Estimates, from a fitted model

# ML-estimated relative permittivity; ML-estimated band gap energy [electron volts]; ML-estimated Debye temperature [kelvin]; ML-estimated volume per atom [Å³]
Ba2ZnTeO6 is 16.4 3.66 382 13.65
CsTa2GaO7 is 27.3 4.14 351 15.10
Y2S2Se is 13.0 2.87 287 25.5
Ca3LaTa3O12 is 31.0 4.57 432 13.14
CsNdSb2O7 is 14.9 3.75 390 15.30
Ba5Nb2P2O15 (#164) is 15.8 3.99 350 15.39
Ba2LaTaO6 is 39.7 4.48 322 16.06
ZnAs0.08P1.92 is 9.9 1.95 408 20.0